# room-temperature ML-estimated C33 for Pd9Ag3Tb
value = '207 gigapascals'

Short answer: ML-estimated elastic constant C33 of hexagonal Cu5P3O12F (space group P63/m, No. 176) is 143 GPa.